ML estimates:

compound & symmetry & system & theory & remark & donor level (+1/0) above E$_{v}$ [eV] \\
\hline
tetragonal AgMg$_{2}$GaS$_{4}$ & I$\bar{4}$2m & Al replacing Mg & ML-HSE06 & further charges may be stable & 3.25 \\
monoclinic ordered CaSe$_{0.25}$S$_{0.75}$ & P2/c & S vacancy & ML-HSE06 & further charges may be stable & 2.64 \\
tetragonal ordered CdTe$_{0.25}$Se$_{0.5}$S$_{0.25}$ & I$\bar{4}$2m & F replacing Te & ML-HSE06 & further charges may be stable & 1.54 \\
KNdS2 & R-3m & Ba on K's site & ML-r²SCAN+rVV10 with HSE06 band edges & further charges may be stable; 4f levels left out & 3.04 \\
Zn2SnSe4 & I-4 & Ni on Sn's site & ML-r²SCAN+rVV10 with HSE06 band edges & further charges may be stable & 0.25 \\
monoclinic MgCd$_{2}$Te$_{2}$S & Cc & Cd-on-Te antisite defect & ML-HSE06 & further charges may be stable & 1.32 \\
Zn2Si2As3P & C2 & Eu on Zn's site & ML-r²SCAN with HSE06 band edges & further charges may be stable & 0.47 \\
MgCd2ZnSe4 & I-4 & Li on Mg's site & ML-r²SCAN+rVV10 with HSE06 band edges & further charges may be stable & 0.16 \\
rhombohedral TeSe$_{2}$ & R$\bar{3}$m & H at an interstitial site & ML-r²SCAN+rVV10 with HSE06 band edges & further charges may be stable & 0.36 \\
monoclinic Ba$_{2}$Sn$_{3}$O$_{8}$ & C2/m & H at an interstitial site & ML-HSE06 & further charges may be stable & 3.78 \\
monoclinic NbS$_{3}$ & P2$_{1}$/c & Br replacing S & ML-r²SCAN+rVV10 with HSE06 band edges & further charges may be stable & 0.36 \\
BaYNCl4O15 & P21/m & N on Cl's site & ML-DD-RSH-CAM & further charges may be stable & 3.18 \\
orthorhombic ordered Cd$_{0.5}$Zn$_{0.5}$O & Pna2$_{1}$ & Co replacing Cd & ML-DD-RSH-CAM & further charges may be stable & 1.47 \\
WSe2 & P63/mmc & F on Se's site & ML-HSE06 & further charges may be stable & 0.71 \\
Ca8Y3Ta4GaO24 & P21/c & Ho on Ca's site & ML-r²SCAN with HSE06 band edges & further charges may be stable; 4f levels left out & 5.11 \\
tetragonal Li$_{8}$N$_{2}$S & I4$_{1}$md & N vacancy & ML-r²SCAN with HSE06 band edges & further charges may be stable & 2.98 \\
Na9Zr5TeN9 & Imm2 & N vacancy & ML-HSE06 & further charges may be stable & 1.98 \\
monoclinic Pd(NO$_{3}$)$_{2}$ & P2$_{1}$/c & Li at an interstitial site & ML-r²SCAN+rVV10 with HSE06 band edges & further charges may be stable & 1.87 \\
rhombohedral Mg$_{3}$V$_{2}$O$_{8}$ & R$\bar{3}$m & Li replacing Mg & ML-r²SCAN with HSE06 band edges & further charges may be stable & 0.77 \\
trigonal BaSrPuO$_{6}$ & P312 & P replacing Pu & ML-HSE06 & further charges may be stable & 1.18 \\
olivine-type Mn$_{2}$SiSe$_{4}$ & - & Mn vacancy & ML-r²SCAN+rVV10 with HSE06 band edges & further charges may be stable & 0.05 \\
RaTi5O11 & P21/c & Nb on Ti's site & ML-HSE06 & further charges may be stable & 3.83 \\
tetragonal Cd$_{7}$Te$_{6}$S & P4/n & In replacing Cd & ML-HSE06 & further charges may be stable & 1.49 \\
triclinic Sb$_{4}$V$_{2}$O$_{11}$ & P$\bar{1}$ & interstitial O & ML-HSE06 & further charges may be stable & 0.81 \\